Neural-network predictions for possibly hypothetical materials (not calculations).

| crystal | method | remark | work of separation [J/m²] |
|---|---|---|---|
| bilayer TaTe₄Cl | ML-r2SCAN+rVV10 | this method failed a lab check | 0.308 |
| bilayer ScHCl | ML-r2SCAN+rVV10 | this method failed a lab check | 0.232 |